crystal & space group & method & C$_{33}$ [GPa] \\
\hline
SrCu2(SeO3)2Br2 & P21 & ML-r²SCAN & 68 \\